# Estimates from a network trained on simulations for materials that may not exist (not calculations)

NpLa3Rb3Se8 [R-3m, rhombohedral] by ML-DFT-HSE06 => estimated Eg 2.47 eV
TiNiGa on 3C-SiC(001) by ML-r²SCAN with HSE06 band edges (remark: this method failed a lab check) => Schottky barrier Φn 0.42 eV